Neural-network predictions:

We ran ML-r²SCAN on HfTi3Al15Ni16 [P3m1, trigonal] and found that its incompressibility is 165 GPa.
We ran ML-r²SCAN+rVV10 on Ca2Ga2Te5 [P-3m1] and found that its incompressibility is 30 GPa.
When Zr3SiN [Cmcm, orthorhombic] is calculated with ML-r²SCAN, the incompressibility is 168 GPa.
We ran ML-r²SCAN on BaMg2F8 [C2/m, monoclinic] and found that its incompressibility is 74 GPa.
When Ba6CuZn5 [Cmmm, orthorhombic] is calculated with ML-r²SCAN, the incompressibility is 23 GPa.
We ran ML-r²SCAN on IrAuGa4 [P4/mmm, tetragonal] and found that its incompressibility is 118 GPa.
We ran ML-r²SCAN on Sr2CoPtIn4 [Amm2, orthorhombic] and found that its incompressibility is 52 GPa.
We ran ML-r²SCAN on MgSc2Ni4BiPt2 [Cm, monoclinic] and found that its incompressibility is 135 GPa.
We ran ML-r²SCAN on Ti5Mn2Al10Co3N20 [P3m1, trigonal] and found that its incompressibility is 218 GPa.
We ran ML-r²SCAN on Ni5V2Zn [I4/mmm, tetragonal] and found that its incompressibility is 209 GPa.
We ran ML-r²SCAN on SrAg2Sn2 [F-43m, cubic] and found that its incompressibility is 53 GPa.
We ran ML-r²SCAN on TiPt2Au [Pmmn, orthorhombic] and found that its incompressibility is 221 GPa.
When Li2Dy2Ti4Cd5O17 [P-4m2, tetragonal] is calculated with ML-r²SCAN, the incompressibility is 147 GPa.
When Au6BeSb [Aea2, orthorhombic] is calculated with ML-r²SCAN, the incompressibility is 114 GPa.
When Hf2MnGa [P4/mmm, tetragonal] is calculated with ML-r²SCAN, the incompressibility is 148 GPa.
We ran ML-r²SCAN on Sr3ThZr2P6 [P-1] and found that its incompressibility is 76 GPa.
We ran ML-r²SCAN+rVV10 on cesium tetrathioarsenate [Fm-3m, cubic] and found that its incompressibility is 17 GPa.
When Pt8Ga [R-3, rhombohedral] is calculated with ML-r²SCAN, the incompressibility is 260 GPa.
When La4AsP2S [P-43m, cubic] is calculated with ML-r²SCAN+rVV10, the incompressibility is 77 GPa.
We ran ML-r²SCAN on CrB6O12 [R-3] and found that its incompressibility is 28 GPa.
We ran ML-r²SCAN+U on Ni2O(SO4) [C2/m] and found that its incompressibility is 82 GPa.
When Zr2CrPt [P4/mmm] is calculated with ML-r²SCAN, the incompressibility is 136 GPa.
We ran ML-r²SCAN on Yb4Si6PdRu [P2, monoclinic] and found that its incompressibility is 93 GPa.
We ran ML-r²SCAN+rVV10 on GeOF2 [Immm, orthorhombic] and found that its incompressibility is 90 GPa.